La5MgMn2Os16(105) slab (I4/mmm) by an ML model of the study of adsorption in HSE06 (starting from r²SCAN's structures) -> CO adsorption energy (HSE06) -2.86 eV
amorphous Si0.8La0.2O0.99N0.61 by an ML model of a learned potential -> density (d) 3.55 g cm⁻³
Y9V6Ga6Co18Cu2 (P4/mmm) by ML-r2SCAN -> unscreened plasma frequency 1.96 eV
Ir2CuGa2 (P4/mbm) by ML-r2SCAN -> unscreened plasma frequency 4.91 eV
NaRuO3(101) slab (Pnma) by ML-r²SCAN+rVV10 -> valence band maximum below the vacuum level 5.09 eV
largely disordered LuZr/a-HfO2 gate stack by ML-r2SCAN (remark: a learned potential made the glass; this method failed a lab check) -> EWF 3.41 eV
As9P3N20 (P42/ncm), neutral As vacancy, As-rich by ML-r2SCAN -> ΔE_f 2.20 eV
GdMn12 (Imm2) by ML-r2SCAN -> unscreened plasma frequency 1.29 eV